Surrogate-model predictions for possibly hypothetical materials.

With ML-r²SCAN+rVV10 shifted to the HSE06 gap, we obtain for monoclinic C7H6ClNO5 in P2_1, no. 4 a photovoltaic efficiency limit of a 0.5 μm film from direct optical transitions of 0.1 %.
With ML-r²SCAN shifted to the HSE06 gap, we obtain for monoclinic Bi6 Mg1 O16 Se2 in C2, no. 5 a photovoltaic efficiency limit of a 0.5 μm film from direct optical transitions of 0.0 %.
With ML-r²SCAN shifted to the HSE06 gap, we obtain for trigonal Ho2 O17 Pb8 Ti2 in P-3m1, no. 164 a photovoltaic efficiency limit of a 0.5 μm film from direct optical transitions of 4.7 %.
Calculations on Ni2(SeH)3Cl in P21/m with ML-r²SCAN+rVV10 shifted to the HSE06 gap yield a photovoltaic efficiency limit of a 0.5 μm film from direct optical transitions of 12.2 %.